ML estimates for real and hypothetical materials (not simulated directly):

Al1 C1 Ir3 [Pm-3m, cubic] / ML-DFT-r2SCAN / formation energy -0.11 eV per atom
Hf6 Nb1 Zr29 [P63mc, hexagonal] / ML-DFT-r2SCAN / formation energy 0.04 eV per atom